Output of a DFT surrogate for possibly hypothetical materials (not first-principles results):

With ML-r2SCAN, we obtain for ZrIr₂ in contact with GaN(0001̄) an interface energy of 1.1 J/m².

Calculations on Ir(111) on KTaO3(110) (cubic perovskite structure) with ML-r²SCAN+rVV10 (remark: this method failed a lab check) yield a work of separation of 1.0 J/m².

Calculations on amorphous HfO₂–SiO₂–TiO₂–Nb₂O₅ (58.6 mol% HfO₂, 19.9 mol% SiO₂, 16.8 mol% TiO₂, 4.7 mol% Nb₂O₅) with ML-r²SCAN+rVV10 (remark: a learned potential made the glass) yield a formation energy of -3.4 eV/atom.

With ML-HSE06+SOC, we obtain for the junction between MgSe and ZnₓCd₁₋ₓS (x = 0.4375), strained to Ge (110) (remark: this method failed a lab check) an electron barrier from the first layer into the second of -0.9 eV.

With ML-r²SCAN on a learned potential's paths, we obtain for vacancy-mediated oxygen self-diffusion in tetragonal hafnium oxide (ion charge: -2, path: the easiest) a migration barrier of 0.3 eV.

Calculations on HfNbVO6 [P21] with ML-r2SCAN (remark: without LO-TO splitting) yield a top optical phonon of 799 cm⁻¹.

With ML-r²SCAN with hybrid band edges, we obtain for amorphous Ta2Se5 on monolayer WSe2 (remark: a learned potential made the glass; this method failed a lab check) an electron barrier of 0.4 eV.

With ML-r2SCAN, we obtain for a (010)-oriented surface of CoPt [Pmma] a work function of 5.0 eV.

Calculations on Mg2Ir5B2P [P4/mbm] with ML-r2SCAN yield a shear modulus of 108 GPa.

With ML-HSE06, we obtain for cesium metatitanate (Cs₂TiO₃) [Cmcm] an electronic permittivity of 3.2.

Calculations on TiY on top of HfO₂, interfacial oxygen 2 nm⁻² with ML-r2SCAN (remark: a learned potential made the glass; this method failed a lab check) yield an effective work function of 3.3 eV.

With ML-r²SCAN+rVV10, we obtain for Fe(110) on top of Ta-terminated tungsten carbide-type TaN(101̄2) (remark: this method failed a lab check) a work of separation of 4.3 J/m².

Calculations on PbI₂(0001) [4H polytype] grown on MgSc₂S₄(110) with ML-r²SCAN+rVV10 with HSE06 band edges yield a valence offset (film less substrate) of -0.1 eV.

With ML-r²SCAN+rVV10, we obtain for RbNbS6 [Cc] a bulk modulus of 21 GPa.

Calculations on Ag(111) on V2C(110) (ζ-Fe2N structure) with ML-r²SCAN+rVV10 (remark: this method failed a lab check) yield a work of separation of 2.5 J/m².

Calculations on CaB₈TeH₄O₁₇ [Pm] (T/K = 300) with ML-r²SCAN+U yield an isotopically pure lattice thermal conductivity of 2.3 W/(m K).